None of the values below was calculated or measured; each is a machine-learned estimate of what the named method would yield. Some random noise has been added.

For the pair binding energy (neutral defects, energy cost of separating the pair) for interstitial Cu next to interstitial Ti in monoclinic HfO2 (P21/c), the surrogate HSE value is 0.1 eV.
System: interstitial Fe next to interstitial Na in zinc-blende GaSb (F-43m); functional: surrogate HSE; Eb (neutral pair from neutral constituents, positive means attraction): 0.89 eV.
The surrogate HSE pairing energy (> 0 is attractive) for neutral defects for Se on O's site next to interstitial Ag in α-Al2O3 (R-3c) is 0.40 eV.
As for a defect pair of a Br dopant on an O site and a Mg dopant on a Si site in alpha-quartz SiO$_2$ (P3$_2$21), the binding energy (positive if they attract) (between neutral defects) with surrogate HSE comes out at 7.3 eV.
The surrogate HSE number for the binding energy (positive if they attract) (between neutral defects) of a scandium interstitial defect paired with a vanadium interstitial defect in cubic diamond (C) is 5.9 eV.
In this work, the binding energy of the complex (neutral defects, energy cost of separating the pair) for Cl on C's site next to W on Si's site in 4H-SiC (P63mc) at the surrogate HSE level is 2.7 eV.
Surrogate HSE E_b (neutral pair from neutral constituents, positive = bound) for the Mn–vacancy complex (Mn_Zr–V_O) in monoclinic zirconium(IV) oxide (P2_1/c): 3.6 eV.
For a Ga-on-Y substitution next to a N-on-O substitution in cubic yttrium(III) oxide, surrogate HSE gives the binding energy of the complex (neutral defects, positive means attraction) as 0.6 eV.
Note on Sc substituting for Ga adjacent to Sn substituting for Ga (Sc_Ga–Sn_Ga) in gallium(III) antimonide-I: pair binding energy for neutral defects (energy cost of separating the pair) with surrogate HSE is 0.3 eV.
With exchange and correlation described by surrogate HSE, the E_b (neutral defects, > 0 is attractive) for an antimony substitutional on arsenic next to zinc in an interstitial position in CuAu-type InGaAs2 (an ordered alloy) is 0.6 eV.
